{"formula": "Ge3MoN4(10-14) surface", "sg": "R-3m, No. 166", "xc": "ML-r²SCAN", "surface energy [J m-2]": 0.58}